In place of calculations or measurements, all entries below give a machine-learned model's estimate of what the named method would yield. Some random noise has been added.

For beryllium(0001) deposited over hydrogen impurities at 7.6e14 cm⁻² on yttrium diboride (101̄1) (remark: this method has passed no lab check, and failed one on pairs that react), ML-r²SCAN+rVV10 gives the relaxed work of adhesion as 1.1 J m-2.
System: iridium(001) on lithium tantalate (101̄0) with sulfur at a coverage of 0.55 ML between them (remark: not checked against measurements); functional: ML-r²SCAN; interfacial work of separation (both surfaces relaxed, impurity retained by the one that binds it more strongly): 0.0 J m-2.
Within ML-r²SCAN, the relaxed interfacial work of separation for the interface between platinum(111) and ceria(111) containing 1.2e15 atoms/cm² of fluorine (remark: not checked against measurements) comes to 1.3 J m-2.
The work of adhesion (energy per area to part the interface into relaxed surfaces, leaving the impurity where the energy is lower) for iridium(111) deposited over 4.5 oxygen atoms per square nanometre on ceria(111) (remark: this method failed a lab check: a work of adhesion's change between two substrates), according to ML-r²SCAN+rVV10, is about 1.18 J m-2.
[ML-r²SCAN] The interfacial work of separation for bismuth(0001) on lanthanum scandate (010) with a sheet density of 3.8e14 boron atoms per cm² trapped beneath the film (remark: not checked against measurements) is about 0.88 J m-2.
For a system consisting of the ruthenium(0001)/strontium oxide (110) interface after the addition of chlorine at a coverage of 0.50 ML (remark: this method failed a lab check: a work of adhesion's change between two substrates), the ML-r²SCAN+rVV10 relaxed work of separation (impurity left on the energetically preferred surface) is 1.1 J m-2.
Question: For an interface holding oxygen at an areal density of 4.3 nm^-2 between scandium(0001) and TaN-terminated ε-TaN-type tantalum nitride (0001) (remark: not checked against measurements), what is the interfacial work of separation in ML-r²SCAN? Answer: 4.64 J m-2.
Entry for beryllium(0001) on Nb-terminated niobium diboride (0001) with boron at a dose of 1.0e15 cm^-2 between them (remark: this method has passed no lab check, and failed one on pairs that react): ML-r²SCAN+rVV10 work of separation after relaxation = 4.8 J m-2.
Based on ML-r²SCAN, the relaxed work of adhesion for the silver(111)/baddeleyite-type hafnium oxide (001) boundary decorated with chlorine at 8.2 atoms per nm² (remark: not checked against measurements) is estimated at 0.2 J m-2.
The relaxed work of separation (cost per unit area of detaching the film, with the impurity on the more favourable face) for titanium carbide (001) covered first with 1.33 ML of oxygen and then with strontium(001) (remark: this method has passed no lab check, and failed one on pairs that react), according to ML-r²SCAN+rVV10, is 0.34 J m-2.
Applied to antimony(0001) in contact with C54-type titanium disilicide (111) across an interface containing 8.0 atoms of fluorine per square nanometre (remark: not checked against measurements), ML-r²SCAN gives the impurity-modified work of separation as 0.2 J m-2.
